Estimated by a model fitted to DFT

1. monoclinic HfO2 (space group P21/c), Sc on Hf's site next to Ta on Hf's site: surrogate HSE06 binding energy (positive if they attract) (Fermi level at the host's own trapped hole's level) -0.09 eV